Surrogate-model predictions for real and hypothetical materials

When trigonal CuNb2PtS2(0001) (space group #156) is calculated with ML-r²SCAN, the surface formation energy is 0.63 J m-2.
We ran ML-r²SCAN on monoclinic TlNb3O8(10-1) (space group #11) and found that its surface formation energy is 0.40 J m-2.
We ran ML-r2SCAN+rVV10 on monoclinic KTaI6(31-5) (space group #15) and found that its surface formation energy is 0.18 J m-2.
We ran ML-r2SCAN+rVV10 with HSE06 band edges on La(111) bonded to SiO2(100) (rutile type) and found that its electron barrier height is 1.98 eV.
We ran ML-HSE06 + spin-orbit coupling on Al0.5Ga0.5As0.8125Sb0.1875/ZnSe on GaAs(110) (remark: this method failed a lab check) and found that its conduction band offset of ZnSe with respect to Al0.5Ga0.5As0.8125Sb0.1875 is -0.25 eV.
When monoclinic Sr20SbAs3Se14 (space group #8) is calculated with ML-r²SCAN, the bulk elastic modulus is 39.9 GPa.
When LiInSi2N4 (space group Pc) is calculated with ML-r²SCAN, the isotope-pure κ_ph at room temperature, averaged over directions (BTE, r2SCAN) is 36 W/mK.
We ran ML-r2SCAN+rVV10 with HSE06 band edges on Rh(001) bonded to β-NaFeO2-structured LiGaO2(100) and found that its electron barrier height is 1.98 eV.
When rhombohedral Hf2Sr3Zn2 (space group #160) is calculated with ML-r²SCAN, the rigidity modulus is 15.8 GPa.
When Mo(Ta) in monoclinic TaON (space group #12) is calculated with ML-HSE06 (remark: further charges may be stable), the (0/+) defect level above the top of the valence band is 2.23 eV.
We ran ML-r²SCAN on LaNiZnSn (space group F-43m) and found that its predicted band-gap energy is 0.00 eV.
When monoclinic CoSbO4 (space group #9) is calculated with ML-r2SCAN+U, the bulk elastic modulus is 191 GPa.
When melt-quenched amorphous In0.53Zn0.26Sn0.21O1.475 is calculated with ML-r2SCAN+rVV10 (remark: a learned potential made the glass), the mass density ρ_m is 6.59 g/cm3.
When a bilayer of ThBiCl is calculated with ML-r2SCAN+rVV10 (remark: this method failed a lab check), the work of separation W_sep is 0.298 J m-2.
When 1L-SnS supported on Ir(111) is calculated with ML-r2SCAN+rVV10, the rigid work of separation is 1.86 J m-2.
When a bilayer of MgTl2Se4 is calculated with ML-r2SCAN+rVV10 (remark: this method failed a lab check), the work of separation W_sep is 0.275 J m-2.